Estimated by a model fitted to DFT

Calculations on Re on Hf's site next to W on Hf's site in monoclinic HfO2 (P21/c) with ML-estimated HSE yield a binding energy (positive if they attract) (Re_Hf(+1) + W_Hf(+2) → Re_Hf–W_Hf(+3)) of -0.27 eV.
Calculations on Mn_In-Hf_In in indium phosphide (InP) with estimated HSE yield a binding energy (positive if they attract) (between neutral defects) of 1.23 eV.